ML estimates for real and hypothetical materials (not simulated directly).

Calculations on the monolayer SnSe2/Bi(01-12) interface with ML-r²SCAN+rVV10 with HSE06 band edges (remark: this method failed a lab check) yield an electron barrier of 0.12 eV.
Calculations on the monolayer ZrS2/Ti3C2Cl2 interface with ML-r²SCAN+rVV10 with HSE06 band edges (remark: this method failed a lab check) yield an electron barrier of 0.25 eV.